Estimated by a model fitted to DFT

{"compound": "film of CuSe2 (001) (Pnnm) on ScVO4 (110) (I41/amd)", "method": "ML-r2SCAN+rVV10", "remark": "this method failed a lab check: work of separation", "work of separation [J/m²]": 0.32}
{"compound": "film of CoSn2 (110) (I4/mcm) on Sr2TiO4 (001) (I4/mmm)", "method": "ML-r2SCAN+rVV10", "remark": "this method failed a lab check: work of separation", "work of separation [J/m²]": 0.81}
{"compound": "film of PrPt2 (111) (Fd-3m) on NiSi2 (111) (Fm-3m)", "method": "ML-r2SCAN+rVV10", "work of separation [J/m²]": 3.06}
{"compound": "film of Sn (100) (I41/amd) on LaRh (001) (Cmcm)", "method": "ML-r2SCAN+rVV10", "work of separation [J/m²]": 2.12}